Surrogate-model predictions

hexagonal LaGa2(10-11) on top of rhombohedral RbHoSe2(10-14); ML-estimated r²SCAN+rVV10 (remark: this method failed a lab check: work of separation); work per unit area to separate the interface into two free surfaces: 0.88 J/m^2
NaCl-type TbN(100) on top of rhombohedral BaGeF6(01-12); ML-estimated r²SCAN+rVV10; work per unit area to separate the interface into two free surfaces: 0.87 J/m^2
I4/mmm Tb2O2Te(101) on P42/mnm TiO2(110); ML-estimated r²SCAN+rVV10; work per unit area to separate the interface into two free surfaces: 1.24 J/m^2
interface between Y(0001) and polar orthorhombic hafnia-structured HfO2(100); ML-estimated r²SCAN+rVV10 (remark: this method failed a lab check: a work of adhesion's change between two substrates); reversible work per unit area to separate the interface into two free surfaces: 2.3 J/m^2
cubic GaP(111)A on top of tetragonal TeO2(110); ML-estimated r²SCAN+rVV10; work per unit area to separate the interface into two free surfaces: 1.07 J/m^2
hexagonal Nb5N6(0001) on top of body-centered cubic Mo(111); ML-estimated r²SCAN+rVV10; work per unit area to separate the interface into two free surfaces: 3.02 J/m^2
rhombohedral As(0001) on top of cubic LaNi2(111); ML-estimated r²SCAN+rVV10; work per unit area to separate the interface into two free surfaces: 1.72 J/m^2
TiAl3-type NbGa3(112) on top of rhombohedral MgTiO3(01-12); ML-estimated r²SCAN+rVV10 (remark: this method failed a lab check: work of separation); work per unit area to separate the interface into two free surfaces: 1.61 J/m^2